Estimates for ideal, clean interfaces

With ML-estimated r2SCAN+rVV10, we obtain for Sr(111) on Ti-ended CaTiO3(010) (orthorhombic perovskite structure) (remark: this method failed a lab check: a work of adhesion's change between two substrates) a work of separation W$_{sep}$ of 1.9 J m⁻².

With ML-estimated r2SCAN+rVV10, we obtain for Pmmn CuTe(001) on P63/mmc LaSeF(10-10) (remark: this method failed a lab check: work of separation) a work of separation W$_{sep}$ of 0.26 J m⁻².

Calculations on cubic LaPd$_3$ (100)/hexagonal NdGa$_2$ (10$\bar{1}$2) with ML-estimated r2SCAN+rVV10 yield a work of separation W$_{sep}$ of 3.51 J m⁻².

With ML-estimated r2SCAN+rVV10, we obtain for a film of Na (110) on Al$_2$O$_3$ (100) (β-gallia structure) (remark: this method failed a lab check: a work of adhesion's change between two substrates) a work of separation W$_{sep}$ of 0.42 J m⁻².

With ML-estimated r2SCAN+rVV10, we obtain for Im-3m V(111) on Fm-3m Th(111) a work of separation W$_{sep}$ of 3.24 J m⁻².

Calculations on tetragonal CuMnAs (001)/fcc Pt (111) with ML-estimated r2SCAN+rVV10 yield a work of separation W$_{sep}$ of 4.29 J m⁻².

With ML-estimated r2SCAN+rVV10, we obtain for tetragonal Nb$_5$Si$_3$ (100)/tetragonal TaMoN (001) a work of separation W$_{sep}$ of 2.44 J m⁻².

With ML-estimated r2SCAN+rVV10, we obtain for Pnma Ni2Si(101) on Pnma Sn2S3(001) (remark: this method failed a lab check: work of separation) a work of separation W$_{sep}$ of 1.6 J m⁻².

Calculations on bcc Na (100)/monoclinic SrBi$_2$O$_4$ (100) with ML-estimated r2SCAN+rVV10 (remark: this method failed a lab check: work of separation) yield a work of separation W$_{sep}$ of 0.31 J m⁻².

With ML-estimated r2SCAN+rVV10, we obtain for cubic V$_3$Sb (100)/C40 NbGe$_2$ (10$\bar{1}$0) a work of separation W$_{sep}$ of 3.64 J m⁻².

With ML-estimated r2SCAN+rVV10, we obtain for cubic LaS (100)/zinc-blende ZnTe (110) (remark: this method failed a lab check: work of separation) a work of separation W$_{sep}$ of 0.83 J m⁻².

With ML-estimated r2SCAN+rVV10, we obtain for hexagonal NbSe$_2$ (0001)/cubic YMg (110) a work of separation W$_{sep}$ of 2.39 J m⁻².

Calculations on I-42d SiO2(101) on Immm CsO(010) with ML-estimated r2SCAN+rVV10 yield a work of separation W$_{sep}$ of 1.18 J m⁻².

Calculations on P63/mmc MnBi(10-10) on R-3m RbDyO2(10-14) with ML-estimated r2SCAN+rVV10 (remark: this method failed a lab check: work of separation) yield a work of separation W$_{sep}$ of 0.42 J m⁻².

Calculations on Ce(111) on TiAl-ended Ti3AlN(111) (antiperovskite structure) with ML-estimated r2SCAN+rVV10 (remark: this method has passed no lab check, and failed one on pairs that react) yield a work of separation W$_{sep}$ of 2.85 J m⁻².

With ML-estimated r2SCAN+rVV10, we obtain for TiSi$_2$ (010) (Cmcm)/CsCl-type TbZn (100) a work of separation W$_{sep}$ of 3.89 J m⁻².

Calculations on CsCl-type YbIn (110)/orthorhombic NiSi (111) with ML-estimated r2SCAN+rVV10 yield a work of separation W$_{sep}$ of 2.71 J m⁻².

With ML-estimated r2SCAN+rVV10, we obtain for orthorhombic TiGe$_2$ (010)/TaN (11$\bar{2}$0) (P$\bar{6}$m2) a work of separation W$_{sep}$ of 2.85 J m⁻².

With ML-estimated r2SCAN+rVV10, we obtain for a film of Pt (001) on V-ended V$_3$Si (111) (A15 type) (remark: this method has passed no lab check, and failed one on pairs that react) a work of separation W$_{sep}$ of 5.65 J m⁻².

Calculations on a film of Pt (001) on Co-ended CoSi (111) (FeSi type) with ML-estimated r2SCAN+rVV10 (remark: this method has passed no lab check, and failed one on pairs that react) yield a work of separation W$_{sep}$ of 4.26 J m⁻².

With ML-estimated r2SCAN+rVV10, we obtain for tetragonal AgAlS$_2$ (101)/orthorhombic Rh$_2$S$_3$ (001) a work of separation W$_{sep}$ of 0.88 J m⁻².

Calculations on rhombohedral NiS (10$\bar{1}$1)/hexagonal Tc (0001) with ML-estimated r2SCAN+rVV10 yield a work of separation W$_{sep}$ of 3.06 J m⁻².

With ML-estimated r2SCAN+rVV10, we obtain for hexagonal LaGa$_2$ (0001)/hexagonal WSe$_2$ (0001) (remark: this method failed a lab check: work of separation) a work of separation W$_{sep}$ of 1.25 J m⁻².

Calculations on P6322 BaAl2O4(0001) on Pnma BaI2(001) with ML-estimated r2SCAN+rVV10 yield a work of separation W$_{sep}$ of 0.98 J m⁻².